Surrogate-model predictions

ML-predicted hybrid DFT (HSE06) predicts that the Ni-In pair (Ni_i–In_C) in zinc-blende SiC (remark: shallow levels aren't counted) has an acceptor ionization energy (0/-1) of 1.84 eV. ML-hybrid DFT (HSE06) gives Se on O's site next to W on Hf's site in HfO2 (space group Pca21) (remark: shallow levels aren't counted) a (+4/+2) level relative to the valence band maximum of 1.26 eV.